Estimated by a model fitted to DFT

Calculations on Fm-3m HoAs(100) on P4/nmm LiOH(001) with estimated r2SCAN+rVV10 (remark: this method failed a lab check: work of separation) yield a separation work of 0.47 J m⁻².

Calculations on trigonal CuScS2(11-20)/trigonal CaO2H2(0001) with estimated r2SCAN+rVV10 yield a separation work of 0.55 J m⁻².

Calculations on cubic HfC(100)/rhombohedral NaInSe2(11-20) with estimated r2SCAN+rVV10 (remark: this method failed a lab check: work of separation) yield a separation work of 0.67 J m⁻².

Calculations on fcc Ag(110)/spinel Co3O4(110) with estimated r2SCAN+rVV10 (remark: this method failed a lab check: work of separation) yield a separation work of 1.66 J m⁻².

Calculations on P63/mmc Ti2GaN(0001) on Fm-3m YH2(110) with estimated r2SCAN+rVV10 yield a separation work of 2.03 J m⁻².

With estimated r2SCAN+rVV10, we obtain for CuPd(110) bonded to fluorite-type NiSi2(111) (remark: this method has passed no lab check, and failed one on pairs that react) an ideal work of separation (W_sep) of 3.5 J m⁻².

With estimated r2SCAN+rVV10, we obtain for tetragonal SrGa4(101)/hexagonal BaAg5(10-10) a separation work of 1.95 J m⁻².

With estimated r2SCAN+rVV10, we obtain for Fm-3m Cu(110) on Fm-3m NbN(100) a separation work of 1.99 J m⁻².

With estimated r2SCAN+rVV10, we obtain for TiSi2(001) [Fddd]/δ-UO3(110) (remark: this method failed a lab check: work of separation) a separation work of 1.93 J m⁻².

Calculations on orthorhombic CoB(210)/tetragonal PbTiO3(100) with estimated r2SCAN+rVV10 (remark: this method failed a lab check: work of separation) yield a separation work of 1.58 J m⁻².

Calculations on Pm-3m MgAu(110) on P63mc CdBr2(0001) with estimated r2SCAN+rVV10 (remark: this method failed a lab check: work of separation) yield a separation work of 0.32 J m⁻².

With estimated r2SCAN+rVV10, we obtain for I4/mmm MoSi2(001) on I-42d AgGaS2(103) (remark: this method failed a lab check: work of separation) a separation work of 1.54 J m⁻².

With estimated r2SCAN+rVV10, we obtain for cubic LaPt2(111)/orthorhombic Cr3C2(001) a separation work of 3.02 J m⁻².

Calculations on monoclinic Co2Al9(011)/orthorhombic K2PtS2(011) with estimated r2SCAN+rVV10 (remark: this method failed a lab check: work of separation) yield a separation work of 0.71 J m⁻².

With estimated r2SCAN+rVV10, we obtain for cubic ScSe(100)/rhombohedral Sb2Te3(0001) (remark: this method failed a lab check: work of separation) a separation work of 0.6 J m⁻².

Calculations on Pm-3m Ni3Si(110) on I4/mcm Ni2B(211) with estimated r2SCAN+rVV10 yield a separation work of 4.4 J m⁻².

Calculations on orthorhombic YSi(001)/cubic ZrOS(110) with estimated r2SCAN+rVV10 (remark: this method failed a lab check: work of separation) yield a separation work of 1.32 J m⁻².

With estimated r2SCAN+rVV10, we obtain for Ag(001) bonded to BaO-ended cubic perovskite-type BaSnO3(001) (remark: this method failed a lab check: a work of adhesion's change between two substrates) an ideal work of separation (W_sep) of 0.63 J m⁻².

Calculations on hexagonal LaGa2(10-12)/Mn5Si3-type Y5Si3(10-10) with estimated r2SCAN+rVV10 yield a separation work of 2.21 J m⁻².

Calculations on Sr(111) on GaN(10−10) (wurtzite structure) with estimated r2SCAN+rVV10 (remark: this method failed its lab check) yield an ideal work of separation (W_sep) of 1.72 J m⁻².

With estimated r2SCAN+rVV10, we obtain for Ba(110) bonded to wurtzite-type ZnO(11−20) (remark: this method failed a lab check: a work of adhesion's change between two substrates) an ideal work of separation (W_sep) of 1.51 J m⁻².

Calculations on body-centered tetragonal In(101)/tetragonal InGaP2(100) [zincblende (110)] with estimated r2SCAN+rVV10 (remark: this method failed a lab check: work of separation) yield a separation work of 0.85 J m⁻².

Calculations on cubic ScAl3(110)/tetragonal BaTiO3(100) with estimated r2SCAN+rVV10 (remark: this method failed a lab check: work of separation) yield a separation work of 2.27 J m⁻².

Calculations on hexagonal Pm(0001)/β-PbF2(111) with estimated r2SCAN+rVV10 (remark: this method failed a lab check: work of separation) yield a separation work of 2.08 J m⁻².